Compound, Symmetry, Functional, Predicted Eg (with SOC) [eV]
Rb3GaSe3, C2/m, ML-HSE, 3.04